Estimated by a model fitted to DFT

compound; space group; system; theory; remark; result
monoclinic hafnium oxide; P2_1/c, no. 14; Fe–In complex (Fe_Hf–In_Hf); ML-HSE06; -; binding energy of the complex (Fermi level at the host's own trapped hole's level, energy released on pairing) 0.12 eV
4H-SiC; P63mc; Al on Si's site next to interstitial F; ML-estimated HSE06; shallow levels aren't counted; transition level (0/−2) below E_c 1.55 eV
α-Al2O3; R-3c; Li on Al's site next to interstitial O; ML-HSE06; shallow levels aren't counted; donor level (+1/0) below E_c 7.19 eV